ML-r²SCAN+rVV10 predicts that amorphous Fe50Ti30Lu20 oxide (remark: a learned potential made the glass) has a density of 5.85 g/cm³.